Estimates, from a fitted model

For each compound: ML-estimated melting point [K]; ML-estimated bulk modulus B [GPa]
F5Sn | 530 22
Dy0.051Zn0.949O | 1989 140
Cs1 I5 Sn2 | 645 12
Al1 Nb1 | 2114 150
As2 O6 Sb1 | 829 33
As1 Co1 V1 | 1507 170
thallium trichloride (TlCl3) | 437 13
F1 Nd1 Te1 | 1738 75
Cd1 I3 Li1 | 650 18
Ir5 V3 | 2142 280
Be5 Hf1 | 1999 130
O5 Sc6 | 2408 160
Cl6 K3 La1 | 939 17
Cl3 I12 Ir3 Sc1 | 735 17
tellurium dibromide (TeBr2) | 495 13
CsAlP2Se6 | 918 18
Cu1 Se3 | 660 39
SrIn2(SiO4)2 | 1902 100
Au1 Ir1 | 1760 250
I4 Mn1 [P21/c] | 600 13
B2 Te3 | 883 23
Br4 Tb1 [I41/amd] | 796 18
Cd1 Tl1 [Pm-3m] | 446 37
Cd2 S3 Zn1 | 1584 65